These calculated values have been blurred a little, so none is exact

Formula & Space group & Case & Theory & Remark & Result \\
\hline
MgO & - & platinum hopping between interstitial positions, neutral charge state & approximate DFT (r2SCAN) & - & migration barrier for 3D percolation 1.07 eV \\
α-quartz GeO$_{2}$ & - & gallium hopping between interstitial positions, 3+ charge state & approximate hybrid DFT (HSE06) & - & migration energy barrier along the [0 0 1] direction 0.52 eV \\
bixbyite In$_{2}$O$_{3}$ & - & migration of the S$_\text{O}$–V$_\text{O}$ pair, 2+ charge state & approximate hybrid DFT (HSE06) & - & migration barrier for 3D percolation 2.27 eV \\
Rh & - & fluorine hopping between interstitial positions & approximate DFT (r2SCAN) & - & migration barrier for 3D percolation 1.3 eV \\
Si & - & arsenic hopping between interstitial positions, 1- charge state & approximate DFT (r2SCAN) & - & migration barrier for 3D percolation 0.48 eV \\
AlAs & - & zirconium hopping between interstitial positions, 1+ charge state, unpaired electrons: 3 & approximate DFT (r2SCAN) & If the spin changes on the way, to 1 unpaired electrons, the barrier in r2SCAN could be as low as 1.82 eV & migration barrier for 3D percolation 2.4 eV \\
W & Im-3m & In migration by the vacancy mechanism, bcc, on W's site, paired with a vacancy of W & approximate DFT (r2SCAN) & - & migration barrier for 3D percolation 2.27 eV \\
α-quartz SiO$_{2}$ & - & aluminum hopping between interstitial positions, 3+ charge state & approximate hybrid DFT (HSE06) & - & migration energy barrier along the [0 0 1] direction 0.53 eV \\